{"compound": "RbAgIn2Se4", "space_group": "Fmm2", "method": "ML-r²SCAN", "predicted band gap [eV]": 1.41}